Estimated by a model fitted to DFT

zinc-blende GaAs, nearest-neighbour pair of the C interstitial and S at a site normally held by As
functional: estimated HSE06
binding energy of the complex formed via S_As(+1) + C_i(-1) + e⁻ → S_As–C_i(-1): 1.02 eV

silicon, complex of a V_Si vacancy and a Na atom at an interstitial site
functional: ML-estimated HSE06
Fermi-level-dependent binding energy at mid-gap: 0.87 eV

WSe2, +1 state of interstitially diffusing P, bulk 2H
functional: estimated r2SCAN
rate-limiting migration barrier: 0.98 eV

wurtzite ZnO, 1NN complex of the O vacancy with an extra Zn atom between lattice sites
functional: ML-predicted HSE06
remark: shallow levels aren't counted
energy of the +4/+2 transition above the valence band top: 0.42 eV

α-GaN, interstitial Cl in the first coordination shell of one O atom in an interstitial position
functional: ML-predicted HSE06
binding energy of the +1 complex: 0.94 eV

beta-Si3N4, interstitial carbon next to a sodium atom at an interstitial site
functional: surrogate HSE06
remark: shallow levels aren't counted
transition level for 0/-1 relative to the VBM: 3.03 eV

cuprite Cu2O, +1 state of Ta atom at an interstitial site
functional: surrogate r2SCAN
migration barrier: 1.13 eV

cubic Y2O3 [Ia-3], complex of calcium on the yttrium site and sulfur on the oxygen site
functional: ML-predicted HSE06
remark: shallow levels aren't counted
depth of the +3/+1 level below the CBM: 4.27 eV

SiGe, ordered as zinc blende (the real alloy is random), H interstitial in the first coordination shell of the C-on-Ge substitution
functional: estimated HSE06
binding energy when E_F lies at the valence band's top: 0.83 eV

2H-WS2 [P63/mmc], substitutional Ta on the W site directly beside the Nb_W substitutional defect
functional: surrogate HSE06
complex binding energy for total charge -2: -0.67 eV

monoclinic ZrO2, 1NN complex of interstitial Cl with Ba at a site normally held by Zr
functional: estimated HSE06
binding energy when E_F lies at the conduction band's bottom: 0.37 eV

cubic Sc2O3, In on Sc's site next to Sn on Sc's site
functional: ML-estimated HSE06
energy released by the reaction In_Sc(0) + Sn_Sc(+1) → In_Sc–Sn_Sc(+1): 0.03 eV